Machine-learning estimates, not calculations

GeSe(100) covered by BaAg2(011) by estimated r²SCAN+rVV10 (remark: this method failed a lab check: work of separation) => ideal work of separation (W_sep) 0.8 J/m^2